## ordered Ba₀.₅Ca₀.₅MnO₃ [No. 26], (110) surface
ML-r2SCAN+U results
surface energy per unit area: 1.10 J m-2

## NbN(100) (Fm3̄m)/BeAl₂O₄(010) (Pnma)
ML-r2SCAN+rVV10 with HSE06 band edges results
remark: this method failed a lab check
E_c − E_F at the interface: 3.24 eV

## β-Al0.75Ga1.25O3/β-Al1.25In0.5Ga0.25O3 on β-Al0.5Ga1.5O3(001)
an ML model of a dielectric-dependent hybrid with spin–orbit coupling results
remark: this method failed a lab check
ΔE_c (β-Al₁.₂₅In₀.₅Ga₀.₂₅O₃ relative to β-Al₀.₇₅Ga₁.₂₅O₃): -0.24 eV

## Si₈Se₁₀SO [No. 42]
ML-r2SCAN+rVV10 results
formation enthalpy: -0.59 eV per atom

## In₂Pd₃Cu [No. 25]
ML-r²SCAN results
ω_p: 6.47 eV

## TbAl2VIn [Imm2], (011) surface
ML-r²SCAN results
surface energy per unit area: 1.32 J m-2

## Zn2SnSeN2 [I-4m2]
ML-r²SCAN results
shear modulus μ: 52 GPa

## amorphous Cr45Si34Pa21 oxynitride with 50% N
ML-r²SCAN results
remark: a learned potential made the glass
static relative permittivity: 16.2

## In₀.₂₅Ga₀.₇₅As₀.₄₃₇₅P₀.₅₆₂₅/GaAs interface, coherently strained to (001)-oriented In₀.₇₅Al₀.₂₅As
ML-HSE06 with spin–orbit coupling results
remark: this method failed a lab check
ΔE_v (In₀.₂₅Ga₀.₇₅As₀.₄₃₇₅P₀.₅₆₂₅ relative to GaAs): -0.17 eV

## Re₃Cr/a-HfO₂ interface
ML-r²SCAN results
remark: a learned potential made the glass; this method failed a lab check
gate electrode EWF: 4.05 eV

## C₇H₇N₃OW [No. 2]
ML-HSE results
estimated band-gap energy: 2.79 eV

## Cd₅OS₄ [No. 119], In at the Cd position, in the growth that favours it most
ML-r2SCAN with HSE06 band edges results
remark: further charges may be stable
defect formation enthalpy with the Fermi energy at midgap: -0.26 eV